Learned estimates of DFT results.

tetragonal GaAuN2 (space group I-42d) by ML-r²SCAN → vibrational contribution to the free energy at 1000 K -259 meV per atom
tetragonal Ta2Au (space group I4/mcm) by ML-r²SCAN → vibrational contribution to the free energy at 1000 K -459 meV per atom
rhombohedral DyBSe3 (space group R3m) by ML-r2SCAN+rVV10 → vibrational contribution to the free energy at 1000 K -387 meV per atom
triclinic RbHTeOF4 (space group P-1) by ML-r²SCAN → vibrational contribution to the free energy at 1000 K -287 meV per atom